Properties predicted by machine learning for materials that may not exist (not simulated directly):

Sc2Cu3InGe4 (P-4m2) by ML-DFT-r2SCAN -> fraction of daylight transmitted by a 10-nm-thick film 17.5 %
Pnma Ru2Si(001) on Pm-3m SrZrO3(100) by ML-r2SCAN+rVV10 -> interface dipole potential step ΔV 1.72 eV
SrCa3BiS2 (P-3m1) by ML-r2SCAN+rVV10 -> hole mass parallel to the c-axis 3.7 m_e
AgMgZnInSe4 (I-4) by ML-r2SCAN+rVV10 -> magnetic moment 0.000 Bohr magnetons per atom